- Na4LiReO6 in C2/m, evaluated at temperature T = 300 K: ML-r2SCAN four phonon percent of heat carrying phonons scattering 17
- CaMgCr4O8 in C2, evaluated at temperature T = 300 K: ML-r2SCAN four phonon percent of heat carrying phonons scattering 3.6
- Cd2TeSe in I-42d, at 300 K: ML-r2SCAN four phonon percent of heat carrying phonons scattering 30
- AsSeI in P2_1/c, evaluated at temperature T = 300 K: ML-r2SCAN+rVV10 four phonon percent of heat carrying phonons scattering 11